However they are worded, all statements below give machine-learned estimates of the named method's results, not calculations or measurements. Some random noise has been added.

ML-predicted HSE06 predicts the pairing energy (neutral pair from neutral constituents, positive = bound) for Na(i)-Pd(i) in alpha-aluminium oxide to be 1.3 eV.
For interstitial Ag next to interstitial Co in zinc-blende AlAs (F-43m), the binding energy Eb (neutral pair from neutral constituents, positive if bound) expected from ML-predicted HSE06 is 0.56 eV.
In this work, the pairing energy for neutral pair from neutral constituents (positive if bound) for Au_{Zn}-Pd_{i} in cubic ZnS at the ML-predicted HSE06 level is 2.7 eV.
Going by ML-predicted HSE06, the binding energy (positive if they attract) (between neutral defects) for Sb on Te's site next to Sc on Cd's site in zinc-blende CdTe (F-43m) should be 1.28 eV.
The ML-predicted HSE06 data give the binding energy (neutral pair from neutral constituents, energy cost of separating the pair) for a pair made of Si at the N position and vanadium at an interstitial site in 2H-AlN as about 5.74 eV.
ML-predicted HSE06 E_bind (positive means attraction) for neutral defects for Cl on O's site next to interstitial O in rutile TiO2 (P42/mnm): 1.1 eV.
Question: For a pair made of a molybdenum interstitial defect and the oxygen self-interstitial in cassiterite (SnO$_2$), what is the binding energy (positive if they attract) (between neutral defects) in ML-predicted HSE06? Answer: about 3.5 eV.
In the ML-predicted HSE06 description of a rhenium atom occupying a lanthanum lattice site paired with a hydrogen interstitial in rhombohedral perovskite lanthanum aluminate, the association energy (> 0 is attractive) for neutral pair from neutral constituents is 2.4 eV.
The ML-predicted HSE06 functional places the pairing energy (neutral defects, energy cost of separating the pair) for the (Sb_{Zn}–V_{Te}) defect complex in TeZn at 2.1 eV.
In the ML-predicted HSE06 description of a pair made of interstitial chromium and interstitial platinum in sinoite (disilicon dinitride oxide), the binding energy Eb for neutral pair from neutral constituents (positive means attraction) is about 2.8 eV.
For the defect formed when the V_Mo defect captures an adsorbed tantalum atom in single-layer MoTe₂, we find the ML-predicted HSE06 pair dissociation energy (energy needed to split the neutral pair into isolated neutral defects) to be 3.6 eV.
